- KLi2BO3 [Pmmn]: ML-r2SCAN dE_g/dP 112 meV/GPa
- K20MnAs8Au3 [Cc]: ML-r2SCAN+rVV10 dE_g/dP 42 meV/GPa
- strontium aluminum fluoride [C2/c]: ML-r2SCAN dE_g/dP 74 meV/GPa
- C16H12N3O4Re [P-1]: ML-r2SCAN+rVV10 dE_g/dP -66 meV/GPa
- Ba2CoF7 [C2/c]: ML-r2SCAN dE_g/dP -7 meV/GPa
- CaZn3S4 [Amm2]: ML-r2SCAN dE_g/dP 35 meV/GPa
- GaSnV2O6 [R3]: ML-r2SCAN+U dE_g/dP 0 meV/GPa
- Fe2SeO4 [C2/m]: ML-r2SCAN+U dE_g/dP -4 meV/GPa